Output of a DFT surrogate (not simulated directly):

According to ML-r2SCAN, ordered Mg₀.₅Zn₀.₅B₂ [P6/mmm, no. 191] has an imaginary dielectric function ε_2 (interband only) at 5 eV of 6.73.
At the ML-r2SCAN level, PRh₂Si [Pmc2₁, no. 26] shows an imaginary dielectric function ε_2 (interband only) at 5 eV of 12.5.
At the ML-r2SCAN level, Al₃As₆Co₃In₅Mg₃ [P3m1, no. 156] shows an imaginary dielectric function ε_2 (interband only) at 5 eV of 10.4.
According to ML-r2SCAN, Ba4Ag3IrPt3Rh [Pmm2] has an imaginary dielectric function ε_2 (interband only) at 5 eV of 5.06.
At the ML-r2SCAN level, CoRhZr₂ [P2₁/m, no. 11] shows an imaginary dielectric function ε_2 (interband only) at 5 eV of 11.3.
According to ML-r2SCAN, InLa₂SnZn [Cmc2₁, no. 36] has an imaginary dielectric function ε_2 (interband only) at 5 eV of 7.91.
At the ML-r2SCAN level, Ta2V3Al [P63/mmc] shows an imaginary dielectric function ε_2 (interband only) at 5 eV of 11.0.
At the ML-r2SCAN level, Er₂Ga₃Pt₉ [P6₃/mmc, no. 194] shows an imaginary dielectric function ε_2 (interband only) at 5 eV of 7.36.
At the ML-r2SCAN level, GaIn₃Sc [I4̄m2, no. 119] shows an imaginary dielectric function ε_2 (interband only) at 5 eV of 5.19.
At the ML-r2SCAN level, MgSnYb [P6̄2m, no. 189] shows an imaginary dielectric function ε_2 (interband only) at 5 eV of 5.43.
According to ML-r2SCAN, AgGaGe [Ima2, no. 46] has an imaginary dielectric function ε_2 (interband only) at 5 eV of 4.68.
According to ML-r2SCAN, Ag₁₇Al₂₉La₇ [F4̄3m, no. 216] has an imaginary dielectric function ε_2 (interband only) at 5 eV of 5.39.